Surrogate-model predictions

compound  functional  remark  W_sep [J/m2]
Ag3Sn(001) covered by VNi3(001)  ML-predicted r2SCAN+rVV10  -  3
SiS2(010) covered by HoS(100)  ML-predicted r2SCAN+rVV10  this method failed a lab check: work of separation  0.7
Pm-3m TiRe(100) on I4/mcm Mo5Si3(100)  ML-predicted r2SCAN+rVV10  -  5.8
Fm-3m ScSe(100) on R-3m NaYS2(10-14)  ML-predicted r2SCAN+rVV10  this method failed a lab check: work of separation  1.2
Sc2O3(110) covered by NbGe2(10-10)  ML-predicted r2SCAN+rVV10  this method failed a lab check: work of separation  2
Cu2HgGeS4(001) covered by CoPt(001)  ML-predicted r2SCAN+rVV10  this method failed a lab check: work of separation  2.8
SrS(100) covered by Nb4N5(100)  ML-predicted r2SCAN+rVV10  this method failed a lab check: work of separation  1
SrBiO3(10-1) covered by VIr3(110)  ML-predicted r2SCAN+rVV10  this method failed a lab check: work of separation  3.4
Ti(10-11) covered by Li(100)  ML-predicted r2SCAN+rVV10  -  1.8
LaCrO3(100) covered by Pt3Si(10-1)  ML-predicted r2SCAN+rVV10  this method failed a lab check: work of separation  2
Cmcm BaPd(010) on Fm-3m KCl(100)  ML-predicted r2SCAN+rVV10  this method failed a lab check: work of separation  0.5
NbC(100) covered by Pd3S(110)  ML-predicted r2SCAN+rVV10  -  2.2
KMgH3(100) covered by PaN(100)  ML-predicted r2SCAN+rVV10  this method failed a lab check: work of separation  0.4
Ag(111) bonded to SrMoO3(110)  ML-predicted r2SCAN+rVV10  this method has passed no lab check, and failed one on pairs that react  1
P-3m1 Sc2C(01-11) on P-3m1 TiTe2(0001)  ML-predicted r2SCAN+rVV10  -  1.3
Cu3Au(111) bonded to α-cristobalite-structured SiO2(101)  ML-predicted r2SCAN+rVV10  this method failed a lab check: a work of adhesion's change between two substrates  0.3